Neural-network predictions for materials that may not exist (not simulated directly).

non-crystalline Zr-Mg-Ti-Si-O (cation ratio Zr:Mg:Ti:Si = 56:17:15:12)
functional: ML-r²SCAN with HSE06's shift
remark: a learned potential made the glass; this method failed a lab check
refractive index at 633 nm: 2.073

amorphous Nb68Hf19W13 oxide
functional: ML-r²SCAN with HSE06's shift
remark: a learned potential made the glass; this method failed a lab check
refractive index at 633 nm: 2.067

non-crystalline Si<sub>0.191</sub>B<sub>0.5</sub>N<sub>0.309</sub>:H (32 at.% H, mass density 2.786 g cm⁻³)
functional: ML-r²SCAN with HSE06's shift
remark: a learned potential made the glass; this method failed a lab check
refractive index at 633 nm: 2.74

non-crystalline Te-Nb-Ti-O (cation ratio Te:Nb:Ti = 44:39:17)
functional: ML-r²SCAN with HSE06's shift
remark: a learned potential made the glass; this method failed a lab check
refractive index at 633 nm: 2.210

amorphous Si70Nb26Lu4 oxide
functional: ML-r²SCAN with HSE06's shift
remark: a learned potential made the glass; this method failed a lab check
refractive index at 633 nm: 1.646

non-crystalline B/La-doped SiO<sub>2</sub> (5 cation % B and 5 cation % La)
functional: ML-r²SCAN with HSE06's shift
remark: a learned potential made the glass; this method failed a lab check
refractive index at 633 nm: 1.492

non-crystalline Si<sub>21.8</sub>Al<sub>18.4</sub>Zr<sub>1.7</sub>O<sub>25.6</sub>N<sub>32.6</sub>
functional: ML-r²SCAN with HSE06's shift
remark: a learned potential made the glass; this method failed a lab check
refractive index at 633 nm: 1.902

non-crystalline La-Al-Ti-Hf-O (cation ratio La:Al:Ti:Hf = 55:23:12:10)
functional: ML-r²SCAN with HSE06's shift
remark: a learned potential made the glass; this method failed a lab check
refractive index at 633 nm: 2.014

non-crystalline Hf/B-doped In<sub>2</sub>O<sub>3</sub> (14 cation % Hf and 5 cation % B)
functional: ML-r²SCAN with HSE06's shift
remark: a learned potential made the glass; this method failed a lab check
refractive index at 633 nm: 2.086

non-crystalline B-Si-W-O (cation ratio B:Si:W = 43:41:16)
functional: ML-r²SCAN with HSE06's shift
remark: a learned potential made the glass; this method failed a lab check
refractive index at 633 nm: 1.573

non-crystalline tantalum-iron-boron-hydrogen (40 at.% Ta, 16 at.% Fe, 30 at.% B and 14 at.% H, mass density 2.899 g cm⁻³)
functional: ML-r²SCAN with HSE06's shift
remark: a learned potential made the glass; this method failed a lab check
refractive index at 633 nm: 2.82

non-crystalline IGTO (Ga:In:Sn = 49:32:19)
functional: ML-r²SCAN with HSE06's shift
remark: a learned potential made the glass; this method failed a lab check
refractive index at 633 nm: 2.011

non-crystalline Y<sub>21.8</sub>Si<sub>17.9</sub>O<sub>44</sub>N<sub>16.3</sub>
functional: ML-r²SCAN with HSE06's shift
remark: a learned potential made the glass; this method failed a lab check
refractive index at 633 nm: 1.940

amorphous Zr46P41Ti13 oxide
functional: ML-r²SCAN with HSE06's shift
remark: a learned potential made the glass; this method failed a lab check
refractive index at 633 nm: 1.892

non-crystalline Sr-doped SiO<sub>2</sub> (18 cation % Sr)
functional: ML-r²SCAN with HSE06's shift
remark: a learned potential made the glass; this method failed a lab check
refractive index at 633 nm: 1.529

non-crystalline Ti-Ta-Ca-O (cation ratio Ti:Ta:Ca = 47:33:20)
functional: ML-r²SCAN with HSE06's shift
remark: a learned potential made the glass; this method failed a lab check
refractive index at 633 nm: 2.172

non-crystalline Sn-Ge-Ga-Al-O (cation ratio Sn:Ge:Ga:Al = 48:29:17:6)
functional: ML-r²SCAN with HSE06's shift
remark: a learned potential made the glass; this method failed a lab check
refractive index at 633 nm: 1.942

non-crystalline Te-Hf-Zn-O (cation ratio Te:Hf:Zn = 53:40:7)
functional: ML-r²SCAN with HSE06's shift
remark: a learned potential made the glass; this method failed a lab check
refractive index at 633 nm: 2.076

amorphous Si85Zr15 oxide
functional: ML-r²SCAN with HSE06's shift
remark: a learned potential made the glass; this method failed a lab check
refractive index at 633 nm: 1.546

non-crystalline Zr-doped Al<sub>2</sub>O<sub>3</sub> (9 cation % Zr)
functional: ML-r²SCAN with HSE06's shift
remark: a learned potential made the glass; this method failed a lab check
refractive index at 633 nm: 1.735

amorphous Si87La13 oxynitride with 18% N
functional: ML-r²SCAN with HSE06's shift
remark: a learned potential made the glass; this method failed a lab check
refractive index at 633 nm: 1.660

non-crystalline W-Al-P-O (cation ratio W:Al:P = 72:15:13)
functional: ML-r²SCAN with HSE06's shift
remark: a learned potential made the glass; this method failed a lab check
refractive index at 633 nm: 1.793

amorphous Nb49B45La6 oxide
functional: ML-r²SCAN with HSE06's shift
remark: a learned potential made the glass; this method failed a lab check
refractive index at 633 nm: 1.919

non-crystalline Nb-Ta-Ba-O (cation ratio Nb:Ta:Ba = 57:36:7)
functional: ML-r²SCAN with HSE06's shift
remark: a learned potential made the glass; this method failed a lab check
refractive index at 633 nm: 2.099